Neural-network predictions for real and hypothetical materials.

[ML-r2SCAN] CsBaP (Pnma), neutral Ba vacancy, Ba-rich: formation energy = 3.3 eV
[ML-r2SCAN] Ba5Ru2O9 (P21/c): electronic permittivity = 6.3
[ML-r2SCAN] amorphous BScHfOx (B:Sc:Hf = 55:34:11) (remark: a learned potential made the glass): static dielectric constant = 10
[ML-r2SCAN] CuMn2O4 (Pbcm), neutral O vacancy, O-rich: formation energy = 3.2 eV
[ML-r²SCAN+rVV10 with HSE06 band edges] tetragonal PtS(100)/tetragonal CuGaS₂(110) heterojunction: valence offset (film less substrate) = 0.3 eV
[ML-HSE06] BrClK₅O₁₂Rb₅ (P-1): predicted band gap = 3.0 eV
[ML-r²SCAN+rVV10] CdCu₂Te₄Ti (P-42m), neutral Te monovacancy, Te-rich: formation energy = 3.2 eV
[ML-r²SCAN+rVV10] CuPdTe₄ (P2/m): plasma frequency = 5.0 eV
[ML-r2SCAN] Ga3La13 (P-6m2): plasma frequency = 2.0 eV
[ML-r2SCAN] amorphous Hf50B23Al27 (remark: a learned potential made the glass): formation energy = -0.3 eV/atom
[ML-r²SCAN+U] CoCrFO₄Sb (Pna2₁): bulk modulus = 130 GPa
[ML-r²SCAN with HSE06's shift] amorphous Hf-Si-O-N (cation ratio Hf:Si = 69:31, N/(N+O) = 0.3) (remark: a learned potential made the glass; this method failed a lab check): predicted Tauc gap = 4.0 eV